Estimated by a model fitted to DFT

With ML-estimated r2SCAN+rVV10, we obtain for Au (111) deposited on IrO2 (100) (rutile type) (remark: this method has passed no lab check, and failed one on pairs that react) a work of separation of 1.6 J/m².
With ML-estimated r2SCAN+rVV10, we obtain for I-42d CuPN2(100) on Fm-3m Cs2TeBr6(111) a work of separation of 0.5 J/m².
With ML-estimated r2SCAN+rVV10, we obtain for I4/mmm Gd2BiO2 (101)/I41/a SrZnF4 (112) (remark: this method failed a lab check: work of separation) a work of separation of 1 J/m².
With ML-estimated r2SCAN+rVV10, we obtain for Fm-3m La (111)/Pnma Pt3Ge2 (100) a work of separation of 4 J/m².
With ML-estimated r2SCAN+rVV10, we obtain for Pm-3m ScAl3(111) on Pm-3m Ti3AlN(110) a work of separation of 3.1 J/m².
With ML-estimated r2SCAN+rVV10, we obtain for P63/mmc PtSb (10-10)/P21/m Ta2Se3 (10-1) a work of separation of 0.5 J/m².
With ML-estimated r2SCAN+rVV10, we obtain for Cmcm CaAg (001)/P63/mmc ScTe (10-13) a work of separation of 1.5 J/m².
With ML-estimated r2SCAN+rVV10, we obtain for Fm-3m KI (100)/F-43m BAs (100) a work of separation of 0.4 J/m².
Calculations on Fm-3m Cu (110)/Fm-3m ZrB12 (110) with ML-estimated r2SCAN+rVV10 yield a work of separation of 3.7 J/m².
Calculations on Pm-3m LaPd3(100) on I4/mmm Pt2Si(101) with ML-estimated r2SCAN+rVV10 yield a work of separation of 3.1 J/m².
With ML-estimated r2SCAN+rVV10, we obtain for I-42d AgGaTe2 (103)/C2/m Ga4GeO8 (001) a work of separation of 0.5 J/m².
With ML-estimated r2SCAN+rVV10, we obtain for Pm-3m NdCd (110)/Fm-3m LaMg3 (100) a work of separation of 1.7 J/m².
Calculations on Pm-3m CuAu3 (110)/Cmce BaB2Se6 (001) with ML-estimated r2SCAN+rVV10 (remark: this method failed a lab check: work of separation) yield a work of separation of 0.9 J/m².
Calculations on P63/mcm Hf5Ge3(10-10) on P63/mmc Ti2InN(10-10) with ML-estimated r2SCAN+rVV10 yield a work of separation of 1.9 J/m².
Calculations on Ima2 Sr2In2O5 (100)/C2/m Al2O3 (100) with ML-estimated r2SCAN+rVV10 yield a work of separation of 1.1 J/m².
Calculations on P63/mmc Ti2AlC (0001)/I4/mcm CoSn2 (110) with ML-estimated r2SCAN+rVV10 yield a work of separation of 3.5 J/m².
Calculations on P63/mcm Zr5Ge3 (10-10)/Pa-3 FeS2 (100) with ML-estimated r2SCAN+rVV10 (remark: this method failed a lab check: work of separation) yield a work of separation of 3 J/m².
With ML-estimated r2SCAN+rVV10, we obtain for Im-3m Li (111)/Fm-3m Co (111) a work of separation of 2.1 J/m².
With ML-estimated r2SCAN+rVV10, we obtain for Pm-3n Cr3Si (111)/I-42d AgGaTe2 (103) (remark: this method failed a lab check: work of separation) a work of separation of 2.5 J/m².
With ML-estimated r2SCAN+rVV10, we obtain for C2/m TiO (201)/Pm-3m TmTl (100) a work of separation of 2.9 J/m².
With ML-estimated r2SCAN+rVV10, we obtain for P213 RhSi(110) on Pbcn W2C(010) a work of separation of 4 J/m².
With ML-estimated r2SCAN+rVV10, we obtain for TiN (001) deposited on RuO2 (110) (rutile type) (remark: this method has passed no lab check, and failed one on pairs that react) a work of separation of 2.7 J/m².
With ML-estimated r2SCAN+rVV10, we obtain for I-42m Cu2WS4 (001)/I-4 ZnGa2Se4 (100) a work of separation of 0.2 J/m².
With ML-estimated r2SCAN+rVV10, we obtain for Pm-3m NiAl (110)/Cmcm Zr3AlN (001) a work of separation of 3.1 J/m².